Ga4PtPd3Y2 in No. 21 by ML-r2SCAN → reflectance (550 nm) 59 %
Pd5La8Sr2Ba3 in No. 69 by ML-r2SCAN → reflectance (550 nm) 54 %